Approximate values from a learned model for possibly hypothetical materials

ML-HSE06 + SOC run on In0.5Al0.0625Ga0.4375As/In0.1875Al0.8125As0.6875Sb0.3125 heterojunction on a (001) InP substrate (remark: this method failed a lab check) finished: conduction band offset of the second layer with respect to the first layer = 0.87 eV
ML-HSE06 + SOC run on In0.125Al0.875As0.0625Sb0.9375/Zn0.625Mg0.375Se on Ge(110) (remark: this method failed a lab check) finished: conduction band offset of the second layer with respect to the first layer = 0.30 eV
ML-HSE06 + SOC run on InAlP (In fraction 0.0625)/GaAs heterojunction on a (110) AlAs substrate (remark: this method failed a lab check) finished: conduction band offset of the second layer with respect to the first layer = 0.12 eV
ML-HSE06 + SOC run on InGaP (In fraction 0.8125)/InP heterojunction on a (110) InAs substrate (remark: this method failed a lab check) finished: conduction band offset of the second layer with respect to the first layer = 0.06 eV
ML-HSE06 + SOC run on ZnCdSe (Zn fraction 0.3125)/AlAsSb (Sb fraction 0.25) heterojunction on a (001) InP substrate (remark: this method failed a lab check) finished: conduction band offset of the second layer with respect to the first layer = 0.75 eV
ML-HSE06 + SOC run on GaSb/InAlAs (In fraction 0.25) heterojunction on a (110) In0.5Ga0.5As substrate (remark: this method failed a lab check) finished: conduction band offset of the second layer with respect to the first layer = 0.11 eV
ML-HSE06 + SOC run on Al0.3125Ga0.6875As0.9375P0.0625/AlPSb (Sb fraction 0.1875) heterojunction on a (001) Ge0.9Sn0.1 substrate (remark: this method failed a lab check) finished: conduction band offset of the second layer with respect to the first layer = -0.37 eV
ML-HSE06 + SOC run on In0.1875Ga0.8125As0.6875Sb0.3125/CdSe heterojunction on a (001) InP substrate (remark: this method failed a lab check) finished: conduction band offset of the second layer with respect to the first layer = -0.29 eV
ML-HSE06 + SOC run on InGaAs (In fraction 0.375)/Si heterojunction on a (110) GaAs substrate (remark: this method failed a lab check) finished: conduction band offset of the second layer with respect to the first layer = -0.12 eV
ML-HSE06 + SOC run on GaAs/GaAsSb (Sb fraction 0.0625) heterojunction on a (001) GaAs substrate (remark: this method failed a lab check) finished: conduction band offset of the second layer with respect to the first layer = -0.05 eV
ML-HSE06 + SOC run on In0.25Al0.75As/In0.5625Ga0.4375As0.1875P0.8125 on GaAs(110) (remark: this method failed a lab check) finished: conduction band offset of the second layer with respect to the first layer = -0.07 eV
ML-HSE06 + SOC run on In0.9375Ga0.0625As0.9375Sb0.0625/InGaSb (In fraction 0.1875) heterojunction on a (001) InAs substrate (remark: this method failed a lab check) finished: conduction band offset of the second layer with respect to the first layer = 0.83 eV
ML-HSE06 + SOC run on Al0.0625Ga0.9375As0.4375Sb0.5625/InGaAs (In fraction 0.875) heterojunction on a (001) GaSb substrate (remark: this method failed a lab check) finished: conduction band offset of the second layer with respect to the first layer = -0.53 eV
ML-HSE06 + SOC run on InGaAs (In fraction 0.5625)/ZnMgS (Zn fraction 0.4375) heterojunction on a (110) Hg0.1875Cd0.8125S substrate (remark: this method failed a lab check) finished: conduction band offset of the second layer with respect to the first layer = 0.73 eV
ML-HSE06 + SOC run on ZnSeTe (Te fraction 0.3125)/InAlAs (In fraction 0.25) heterojunction on a (001) InP substrate (remark: this method failed a lab check) finished: conduction band offset of the second layer with respect to the first layer = 0.19 eV
ML-HSE06 + SOC run on InAs/InAs0.8125Sb0.1875 on InP(001) (remark: this method failed a lab check) finished: conduction band offset of the second layer with respect to the first layer = 0.05 eV
ML-HSE06 + SOC run on In0.375Ga0.625As0.3125P0.6875/CdSTe (Te fraction 0.0625) heterojunction on a (001) In0.25Al0.75As substrate (remark: this method failed a lab check) finished: conduction band offset of the second layer with respect to the first layer = -0.45 eV
ML-HSE06 + SOC run on ZnSeTe (Te fraction 0.3125)/SiSn (Sn fraction 0.09375) heterojunction on a (110) In0.625Ga0.375P substrate (remark: this method failed a lab check) finished: conduction band offset of the second layer with respect to the first layer = -0.43 eV
ML-HSE06 + SOC run on Al0.9375Ga0.0625As0.75P0.25/In0.0625Al0.1875Ga0.75As0.625P0.375 heterojunction on a (110) Ge substrate (remark: this method failed a lab check) finished: conduction band offset of the second layer with respect to the first layer = 0.17 eV
ML-HSE06 + SOC run on In0.8125Al0.1875P/In0.375Ga0.625As0.8125P0.1875 on In0.6875Ga0.3125P(001) (remark: this method failed a lab check) finished: conduction band offset of the second layer with respect to the first layer = -0.38 eV
ML-HSE06 + SOC run on GaAsP (P fraction 0.125)/InGaP (In fraction 0.8125) heterojunction on a (001) In0.375Al0.625As substrate (remark: this method failed a lab check) finished: conduction band offset of the second layer with respect to the first layer = 0.02 eV
ML-HSE06 + SOC run on InAs/InAlAs (In fraction 0.4375) heterojunction on a (001) Al0.5625Ga0.4375Sb substrate (remark: this method failed a lab check) finished: conduction band offset of the second layer with respect to the first layer = 0.69 eV
ML-HSE06 + SOC run on GaAs/InGaP (In fraction 0.625) heterojunction on a (001) Al0.875Ga0.125P substrate (remark: this method failed a lab check) finished: conduction band offset of the second layer with respect to the first layer = -0.13 eV
ML-HSE06 + SOC run on InAsSb (Sb fraction 0.375)/InAsP (P fraction 0.5625) heterojunction on a (001) InP substrate (remark: this method failed a lab check) finished: conduction band offset of the second layer with respect to the first layer = 0.08 eV